# ML estimates for real and hypothetical materials

With ML-DFT-r2SCAN, we obtain for a (100)-oriented surface of cubic ScGa$_{2}$In in Fm$\bar{3}$m, no. 225 an E$_{surf}$ of 0.78 J/m2.
Calculations on orthorhombic Sr$_{2}$Ni$_{2}$In in Immm, no. 71 with ML-DFT-r2SCAN yield a plasma frequency ω$_{p}$ of 3.62 eV.
With ML-DFT-r2SCAN, we obtain for the interface between Er$_{5}$Si$_{3}$ and Si(110) an interfacial energy of 0.62 J/m2.
With ML-HSE06 with spin–orbit coupling, we obtain for the In$_{0.375}$Ga$_{0.625}$As/In$_{0.5}$Ga$_{0.5}$As$_{0.875}$P$_{0.125}$ heterojunction, (001) orientation, at the in-plane lattice constant of GaAs (remark: this method failed a lab check) a VBO (In$_{0.375}$Ga$_{0.625}$As − In$_{0.5}$Ga$_{0.5}$As$_{0.875}$P$_{0.125}$) of 0.04 eV.
Calculations on the interface between Ta$_{2}$Si and AlN(0001) with ML-DFT-r2SCAN yield an interfacial energy of 2.74 J/m2.
Calculations on W$_{66}$Cu$_{22}$Hf$_{12}$ glass with ML-DFT-r2SCAN (remark: a learned potential made the glass) yield a density (d) of 16.20 g cm⁻³.
Calculations on a-Si–Ti–Ta–O (28.52 at.% Si, 3.65 at.% Ti, 1 at.% Ta and 66.83 at.% O) with ML-DFT-r2SCAN (remark: a learned potential made the glass) yield an ε$_{s}$ of 4.56.
With ML-r²SCAN+D4, we obtain for W6NpTe5S6 in C2/m a shear modulus G of 37.4 GPa.